Predictions of a model fitted to DFT for known or invented materials (not calculations):

According to ML-r2SCAN, YCoWO6 (Pna21) (remark: without LO-TO splitting) has a highest optical phonon frequency at Γ of 870 cm⁻¹. According to ML-r2SCAN, glassy (SiO2)0.649(Ta2O5)0.176(Y2O3)0.176 (remark: a learned potential made the glass) has an estimated bandgap with tail states of 4.08 eV. At the ML-r2SCAN level, GePBr (120) (Pnnm, no. 58) shows an ionization energy of 6.17 eV. According to ML-HSE06 + SOC, Zn0.1875Cd0.125Mg0.6875S/In0.8125Al0.1875As on GaAs(001) (remark: this method failed a lab check) has a conduction-band offset (In$_{0.8125}$Al$_{0.1875}$As minus Zn$_{0.1875}$Cd$_{0.125}$Mg$_{0.6875}$S) of -0.64 eV.